BaLa8CoSi6O26 (P1) by ML-r2SCAN+U -> energy separation to the next valence band of the same spin 0.05 eV
Mg3NpSi2Cl6O7 (P31m) by ML-r²SCAN -> energy separation to the next valence band of the same spin 0.03 eV
CdCo2V2O8 (R-3) by ML-r2SCAN+U -> energy separation to the next valence band of the same spin 0.01 eV
CsKFe2Br8 (P-1) by ML-r2SCAN+U+rVV10 -> energy separation to the next valence band of the same spin 0.00 eV